The following values are all machine-learning estimates of the named functional's results, rather than calculations or measurements. Some random noise has been added.

Estimated minimum segregation energy (interface minus semiconductor interior, at the most favourable site) for P substituting for Ge at the iron germanide/germanium (110) interface (remark: an idealized interface) (ML-estimated r2SCAN): about -1.81 eV.
For the barium-manganese pair (BaSi–MnSi) in zinc-blende SiGe (#216, an ordered alloy), we find the ML-estimated HSE06 binding energy for neutral pair from neutral constituents (positive if bound) to be about 1.0 eV.
Based on ML-estimated r2SCAN, the segregation energy per atom (most stable interface position minus a position inside the semiconductor) for a single P atom replacing Si at the interface of silicon (001) with an overlayer of a-Al$_{0.6}$Si$_{0.4}$O$_{1.7}$ (remark: an idealized interface; a learned potential made the glass) is estimated at about -0.54 eV.
The ML-estimated HSE06 binding energy for neutral pair from neutral constituents (> 0 is attractive) for a vacancy of Mg next to La on Mg's site in MgO (Fm-3m) is 5.1 eV.
ML-estimated r2SCAN+rVV10 | iridium (111) bonded to calcium stannate (001) with 1.0e15 atoms/cm² of H in between (remark: this method failed a lab check: a work of adhesion's change between two substrates) | film-substrate work of separation (including relaxation, with the impurity remaining on the surface where it is more stable) | 1.0 J/m^2
